However they are worded, all statements below give machine-learned estimates of the named method's results, not calculations or measurements. Some random noise has been added.

Entry for the nearest-neighbour pair of an interstitial vanadium atom and Pd at an interstitial site in ZnO (P63mc): ML-predicted HSE06 defect binding energy (pair and separate parts all uncharged, positive means bound) = 1.7 eV.
This section concerns H at an interstitial site and the Sb vacancy side by side in GaSb (F-43m), whose defect binding energy (pair and separate parts all uncharged, positive means bound) in ML-predicted HSE06 is 1.86 eV.
The ML-predicted HSE06 neutral-pair binding energy (positive when the pair is more stable than its separate neutral parts) for the Sb_O substitutional defect directly beside the Co interstitial in SrTiO3 is 1.9 eV.
ML-predicted HSE06 puts the complex binding energy (sum of the two neutral formation energies minus that of the neutral pair) for BeO with the Na_Be substitutional defect sitting right next to one H atom in an interstitial position at 6.3 eV.
Within the ML-predicted HSE06 approximation, the binding energy (separated minus paired, all defects neutral) for a pair of adjacent defects in rutile TiO2 comprising Te on the O sublattice and Na on the Ti sublattice takes the value 4.12 eV.
Method: ML-predicted HSE06; property: neutral-pair binding energy; structure: a pair of adjacent defects in In0.5Ga0.5As, with In and Ga in alternate (001) planes (the real alloy is mostly random) comprising the Mo interstitial and Ge on the Ga sublattice; value: 0.0 eV.
The ML-predicted HSE06 prediction for the neutral complex binding energy of the Na_i defect and the vanadium-on-Al substitution side by side in Al2O3 (R-3c) is 1.3 eV.
[ML-predicted HSE06] The association energy (energy released on pairing, with all species neutral) for S at an interstitial site trapped at a vacancy left by a missing O atom in litharge-type SnO is about 1.9 eV.
Method: ML-predicted HSE06; property: binding energy (neutral pair relative to its separate neutral parts, positive if bound); structure: a single Co interstitial in the first coordination shell of interstitial Pt in LaAlO3; value: about 0.9 eV.
The ML-predicted HSE06 value of the binding energy (separated minus paired, all defects neutral) for the F_O substitutional defect and the Ti_i defect side by side in α-Al2O3 is -0.6 eV.
